# Output of a DFT surrogate for materials that may not exist

Q: What does ML-DFT (r2SCAN) give for LaFe6Ge4 (11-23) (R-3m, #166)?
A: The E_surf is 1.31 J/m^2.

Task: estimate the ML model of the study of adsorption in HSE06+D4 (starting from r²SCAN's structures) result for C20H20N2O8 (111) (P-1, #2).
Answer: ΔE_ads(OH) at the HSE06-D4 level 1.35 eV

Q: What does ML-r²SCAN+rVV10 give for RbYS2 (R-3m, #166) (at 300 K)?
A: The lattice thermal conductivity without isotope scattering is 4.9 W/(m·K).

Task: estimate the ML-r²SCAN+rVV10 result for BiRhS (P213).
Answer: hole eff. mass 0.40 m0

Q: What does ML-r²SCAN+rVV10 with HSE06 band edges give for Pca21 ZrO2(100) on R-3m RbLaO2(10-14), fit 3?
A: The VBM of ZrO2 relative to RbLaO2 is -1.02 eV.

Task: estimate the ML-r²SCAN+rVV10 result for monolayer SnO on Mg(10-10).
Answer: work per unit area to rigidly separate the interface 0.37 J/m^2

Q: What does ML-DFT (r2SCAN) give for Lu6Hf2TiCN2 (110) (P4/nmm, #129)?
A: The E_surf is 1.42 J/m^2.

Task: estimate the ML-DFT (r2SCAN) result for Ca3ZnO4 (Cm).
Answer: directionally averaged lattice thermal conductivity κl at 300 K for a monoisotopic composition (Peierls–Boltzmann equation, r2SCAN) 8.3 W/(m·K)